Learned estimates of DFT results for materials that may not exist (not first-principles results)

ML-HSE06 hybrid DFT predicts that Sr on Rb's site in Rb2ZnGeS4 [I-42m] (remark: further charges may be stable) has a (+1/0) defect level above the top of the valence band of 3.2 eV.
ML-HSE06 hybrid DFT predicts that a substitutional F impurity at the Se site in Si₂Se₃S [Cm] (remark: further charges may be stable) has a (+1/0) defect level above the top of the valence band of 1.2 eV.
ML-HSE06 hybrid DFT gives a B-on-Be antisite defect in BeB₁₂C₂ [R-3m] (remark: further charges may be stable) a (+1/0) defect level above the top of the valence band of 1.8 eV.
ML-HSE06 hybrid DFT predicts that a Ga self-interstitial in GaNdN₂ [Pmc2₁] (remark: further charges may be stable; 4f levels left out) has a (+1/0) defect level above the top of the valence band of 2.1 eV.
ML-HSE06 hybrid DFT gives a substitutional Cl impurity at the O site in zirconium dioxide (ZrO₂) [Pbcn] (remark: further charges may be stable) a (+1/0) defect level above the top of the valence band of 5.1 eV.
ML-HSE06 hybrid DFT predicts that an O monovacancy in C₁₉H₁₂N₂O₂ [C222₁] (remark: further charges may be stable) has a (+1/0) defect level above the top of the valence band of 0.6 eV.
ML-HSE06 hybrid DFT predicts that Ge vacancy in Mg3GeTe4 [I-42m] (remark: further charges may be stable) has a (+1/0) defect level above the top of the valence band of 0.2 eV.
ML-HSE06 hybrid DFT predicts that a substitutional S impurity at the N site in ZrBaN₂ [P4/nmm] (remark: further charges may be stable) has a (+1/0) defect level above the top of the valence band of 2.1 eV.
ML-HSE06 hybrid DFT gives O vacancy in Rb2Si4O9 [P63/m] (remark: further charges may be stable) a (+1/0) defect level above the top of the valence band of 3.2 eV.
ML-HSE06 hybrid DFT predicts that a substitutional F impurity at the Cl site in AlICl₆ [P2₁] (remark: further charges may be stable) has a (+1/0) defect level above the top of the valence band of 0.6 eV.
ML-r²SCAN with HSE06 band edges gives Cd on Se's site in Mg4CdSe5 [I-4m2] (remark: further charges may be stable) a (+1/0) defect level above the top of the valence band of 2.0 eV.
ML-HSE06 hybrid DFT gives a substitutional Nb impurity at the O site in Lu₆SO₁₂ [R-3] (remark: further charges may be stable) a (+1/0) defect level above the top of the valence band of 3.2 eV.
ML-HSE06 hybrid DFT gives a substitutional Al impurity at the Mg site in magnesium telluride (MgTe) [P6₃mc] (remark: further charges may be stable) a (+1/0) defect level above the top of the valence band of 2.9 eV.
ML-DD-RSH-CAM predicts that H in an interstitial position in silver dimolybdate (Ag₂Mo₂O₇) [P-1] (remark: further charges may be stable) has a (+1/0) defect level above the top of the valence band of 2.6 eV.
ML-r²SCAN+rVV10 with HSE06 band edges gives a Sc monovacancy in ScSe₂ [C2/c] (remark: further charges may be stable) a (+1/0) defect level above the top of the valence band of 0.3 eV.
ML-HSE06 hybrid DFT predicts that a P self-interstitial in In₂AsP [P-4m2] (remark: further charges may be stable) has a (+1/0) defect level above the top of the valence band of 0.7 eV.
ML-r²SCAN with HSE06 band edges predicts that Zr on Sc's site in ScAl3N4 [Cm] (remark: further charges may be stable) has a (+1/0) defect level above the top of the valence band of 4.3 eV.
ML-HSE06 hybrid DFT gives a substitutional S impurity at the O site in calcium peroxide (CaO₂) [C2/c] (remark: further charges may be stable) a (+1/0) defect level above the top of the valence band of 1.2 eV.
ML-r²SCAN with HSE06 band edges predicts that a substitutional Ni impurity at the Ga site in GaBi₂₅O₃₉ [P1] (remark: further charges may be stable) has a (+1/0) defect level above the top of the valence band of 0.8 eV.
ML-r²SCAN with HSE06 band edges gives a substitutional vanadium impurity at the Zn site in zinc thiochromite (ZnCr₂S₄) [Fd-3m] (remark: further charges may be stable) a (+1/0) defect level above the top of the valence band of 1.3 eV.
ML-HSE06 hybrid DFT predicts that an O self-interstitial in RuBiCaO₆ [P-31c] (remark: further charges may be stable) has a (+1/0) defect level above the top of the valence band of 1.1 eV.
ML-HSE06 hybrid DFT predicts that a substitutional In impurity at the Cd site in Cd₃HgTe₄ [P-43m] (remark: further charges may be stable) has a (+1/0) defect level above the top of the valence band of 1.1 eV.
ML-DD-RSH-CAM gives a substitutional Si impurity at the Al site in GaAlLiPS₂ [P2₁] (remark: further charges may be stable) a (+1/0) defect level above the top of the valence band of 3.3 eV.
ML-r²SCAN with HSE06 band edges gives a substitutional Pd impurity at the O site in gallium(III) oxide (Ga₂O₃) [R-3c] (remark: further charges may be stable) a (+1/0) defect level above the top of the valence band of 2.9 eV.